{"compound": "BReTa", "space_group": "Cmcm", "method": "ML-r²SCAN", "electrical resistivity at 300 K [uOhm cm]": 19.5}
{"compound": "BHoNi4", "space_group": "P6/mmm", "method": "ML-r²SCAN", "electrical resistivity at 300 K [uOhm cm]": 18.2}
{"compound": "Pt3Se4", "space_group": "C2/m", "method": "ML-PBEsol", "electrical resistivity at 300 K [uOhm cm]": 30.0}
{"compound": "GeY", "space_group": "Cmcm", "method": "ML-r²SCAN", "electrical resistivity at 300 K [uOhm cm]": 27.2}